Surrogate-model predictions

ML-estimated HSE06 predicts that the nearest-neighbour pair of Fe occupying one Si site and a single C atom replacing O in alpha-quartz SiO2 (remark: shallow levels aren't counted) has a ε(-2/-3) measured down from the conduction band edge of 1.37 eV.
ML-HSE06 gives Ba on In's site next to a vacancy of O in crystalline InGaZnO4, with Ga and Zn ordered in rows (remark: shallow levels aren't counted) a +1/-1 level below the conduction band minimum of 0.04 eV.
ML-estimated HSE06 predicts that the Si_Al-Fe_i complex in alpha-Al2O3 (remark: shallow levels aren't counted) has a charge transition level (+1/-1) below the conduction band minimum of 1.63 eV.
ML-estimated HSE06 predicts that a vacant Ga site next to substitutional Y on the Ga site in zinc-blende GaP (remark: shallow levels aren't counted) has a charge transition level (-1/-2) below the conduction band minimum of 1.37 eV.
ML-HSE06 gives I on O's site next to Mg on Ga's site in monoclinic Ga2O3 (remark: shallow levels aren't counted) a depth of the +1/0 level below the CBM of 3.05 eV.
ML-predicted HSE06 predicts that C occupying one In site paired with the Ti_In substitutional defect at nearest-neighbour distance in bixbyite In2O3 (remark: shallow levels aren't counted) has a ε(+3/+2) measured down from the conduction band edge of 2.38 eV.
ML-predicted HSE06 predicts that Fe occupying one Sc site and Y occupying one Sc site side by side in bixbyite Sc2O3 (remark: shallow levels aren't counted) has a +2/+1 transition level relative to the CBM (downward) of 5.19 eV.
ML-predicted HSE06 predicts that Sc on the Al sublattice and Mn occupying one Al site on neighbouring sites in 2H-AlN (remark: shallow levels aren't counted) has a depth of the +2/+1 level below the CBM of 4.95 eV.
estimated HSE06 predicts that a nearest-neighbor pair of a F atom at an interstitial site and substitutional As on the Ga sublattice in zinc-blende GaSb (remark: shallow levels aren't counted) has a depth of the +1/0 level below the CBM of 0.21 eV.
ML-HSE06 predicts that the B_Hf substitutional defect immediately neighbouring a single C atom replacing O in monoclinic HfO2 (remark: shallow levels aren't counted) has a distance of the +5/+3 level below the conduction band of 3.67 eV.
ML-HSE06 predicts that an Au_Si substitution paired with Ti in place of one Si atom in 4H-SiC (remark: shallow levels aren't counted) has a -2/-3 level below the conduction band minimum of 0.34 eV.